Surrogate-model predictions

- monoclinic Ir$_{4}$Si$_{5}$(100)/cubic LaPb$_{3}$(111) junction: ML-r2SCAN+rVV10 work of separation (WoS) 1.78 J/m^2
- CuPd(110) on C(110) (diamond structure): ML-r2SCAN+rVV10 (remark: this method failed its lab check) interfacial cleavage energy 3.57 J/m^2
- hexagonal NbSi$_{2}$(0001)/hexagonal Ho(0001) junction: ML-r2SCAN+rVV10 work of separation (WoS) 3.28 J/m^2
- cubic LaNi$_{2}$(110)/hexagonal TaB$_{2}$(10$\bar{1}$1) junction: ML-r2SCAN+rVV10 work of separation (WoS) 3.18 J/m^2
- bcc Li(100)/tetragonal YSi$_{2}$(001) junction: ML-r2SCAN+rVV10 work of separation (WoS) 2.05 J/m^2
- Pt$_{3}$Sn(111)/rock salt-structured HfC(110) stack: ML-r2SCAN+rVV10 (remark: this method has passed no lab check, and failed one on pairs that react) interfacial cleavage energy 4.09 J/m^2
- cubic CrN(100)/half-Heusler VFeSb(100) junction: ML-r2SCAN+rVV10 work of separation (WoS) 1.88 J/m^2
- bcc V(110)/tetragonal WB(112) junction: ML-r2SCAN+rVV10 work of separation (WoS) 5.99 J/m^2